Estimates, from a fitted model

# ML-estimated band gap [electron volts]; ML-estimated heat of formation [eV per atom]
Pb2.12Sn0.88O4 [Pbam, No. 55] 2.58 -1.43
GaHg2SbCl4 2.68 -0.87
Ca0.9Cu0.1H2O2 4.01 -1.92
As0.8Si0.2S 2.26 -0.31
NaZn4P3 1.44 -0.39
Li3GeS3 3.45 -1.19
Eu0.08Pb0.92Se 0.39 -0.62
Yb5Mg2GeS9 2.09 -1.95
TlZn4Ga5Se12 2.36 -0.77
La0.16Y1.84Se2S 2.10 -2.25
Co2PdRu4O11 0.48 -1.14
Na0.97Li0.03BH4 7.74 -0.33
Cs5B5Se12 2.55 -0.74
CuW0.3S0.7O4 2.62 -1.43
Si0.95N0.05 0.84 -0.03
Ca2FeOsO5.7S0.3 0.70 -2.22
RbNaO 3.07 -1.31
La0.2Sr0.8CoO3 0.76 -2.12
K3CuSiS4 2.84 -1.21
Rb0.88H0.12I 5.31 -1.52
Bi0.8Dy0.2ClO5 4.31 -0.64
Hg(ScSe2)2 1.01 -1.41
Zn0.82Cd0.18Te 2.09 -0.57
PtF2 2.64 -1.22
ZnAg2Te2 1.04 -0.28
Mg2As2Se5 1.73 -0.71
La3AgGeTe7 1.13 -1.22
BrCdO2Y 3.88 -2.56
BaS0.75Se0.25 3.54 -2.39
Rh0.3In1.7Se3 1.31 -0.59
Li2Ga2SnS6 3.13 -1.00
Sr1.724H2.447I0.25Cl0.75 3.47 -1.24